Machine-learning estimates for known or invented materials

[ML-r²SCAN] AcTaO₄ [#2]: electronic permittivity by r2SCAN = 4.26
[ML-HSE] NiRu(AsO₄)₂ [#119]: electronic permittivity = 4.50
[ML-HSE] ZrCrCuAuF₁₄ [#11]: electronic permittivity = 2.58
[ML-r²SCAN] In3AsTeS2 [Cm]: electronic permittivity by r2SCAN = 7.73
[ML-HSE] Ba3LaAl2O8 [P2/c]: electronic permittivity = 3.50
[ML-r²SCAN] ordered La₂Se₁.₅S₁.₅ [#26]: electronic permittivity by r2SCAN = 7.47
[ML-r²SCAN] Ag2PbSiS4 [P-4m2]: electronic permittivity = 7.61
[ML-HSE06, on the structure from r2SCAN+U] CVO₄ [#65]: electronic permittivity = 4.50
[ML-HSE] Gd₃La₁₃O₂₄ [#5]: electronic permittivity = 3.75
[ML-r²SCAN] TaAl6CuRuO15 [P1]: electronic permittivity = 5.36
[ML-HSE] NiHf₁₁O₂₄ [#1]: electronic permittivity = 4.91
[ML-HSE] Ca₃BeO₄ [#31]: electronic permittivity = 3.01
[ML-r²SCAN] Ba₂BC₂H [#11]: electronic permittivity by r2SCAN = 6.38
[ML-HSE] Li3FeCr2O6 [C2/m]: electronic permittivity = 4.33
[ML-HSE] ZnGeSe₂ [#26]: electronic permittivity = 8.8
[ML-HSE] Cr₃Ga₃BiSb₂O₁₈ [#4]: electronic permittivity = 5.74